Values estimated by a neural network for materials that may not exist:

compound & space group & system & functional & result \\
\hline
monoclinic ZrUK$_2$S$_4$ & P2/m & (1 1 $\bar{1}$) face & ML-RPBE & E$_{ad}$ of S using RPBE -1.16 eV \\
orthorhombic Sn$_4$Pd$_4$Y$_3$ & Immm & (1 3 0) face & an ML model of the study of adsorption in HSE06 (starting from r2SCAN's structures) & E$_{ads}$ of OH (HSE06) -1.47 eV \\
tetragonal Mn$_2$TcTi$_3$ & P4/mmm & (0 0 1) face & ML-RPBE & ΔE_COOH* (RPBE) -2.28 eV \\
tetragonal CuRhTi$_2$ & P4/mmm & (1 0 0) face & an ML model of the study of adsorption in HSE06 (starting from r2SCAN's structures) & HSE06 adsorption energy of H -0.96 eV \\
InTi4N5 & P2/m & (21-1) surface & an ML model of the study of adsorption in HSE06+D4 (starting from r2SCAN's structures) & adsorption energy of oxygen from HSE06 with the D4 dispersion correction -0.31 eV \\
Ga2AgSi & P63/mmc & (20-21) surface & ML-r2SCAN meta-GGA & E$_{ads}$ of NH$_3$ (r2SCAN) -0.67 eV \\
orthorhombic In$_5$Mg$_9$La$_3$Ge$_3$ & Pnma & (1 0 1) face & ML-r2SCAN meta-GGA & energy of hydrogen adsorption with the regularized-restored SCAN (r²SCAN) functional -0.69 eV \\
Ti3VIn2 & P-3m1 & (11-20) surface & an ML model of the study of adsorption in HSE06 (starting from r2SCAN's structures) & HSE06 adsorption energy of S -3.45 eV \\